Neural-network predictions for known or invented materials:

ML-r²SCAN run on Sr3ThMg4Ir4 (R3m) finished: plasma energy = 2.78 eV
ML-r2SCAN, from the Fermi surface run on AgRhSe4 (P1) finished: ⟨ħω_p⟩ = 0.50 eV